Neural-network predictions (not simulated directly)

Formula  Space group  Functional  Width of hyperbolic range [eV]
Ca3Cu2Ni7  R-3m  ML-r²SCAN  0.000
YGaAsS  #160  ML-r²SCAN  0.495
Zn4Al2Ce3  #12  ML-r²SCAN  0.000
Cu4Pt2V2La3  #71  ML-r²SCAN  0.000
ZnNi2Y2  #15  ML-r²SCAN  0.000
ZnZr5Ge3  #193  ML-r²SCAN  0.000
Ga4Pd3MgCa2  #115  ML-r²SCAN  0.000
Sc3MgCu8  P4/n  ML-r²SCAN  0.000
SnAuPt3La  #25  ML-r²SCAN  0.000
Pt6Al7ZrYSr  #47  ML-r²SCAN  0.000
Ti2Zn8Ir  #12  ML-r²SCAN  0.000
GaC3Ni4  #139  ML-r²SCAN  0.000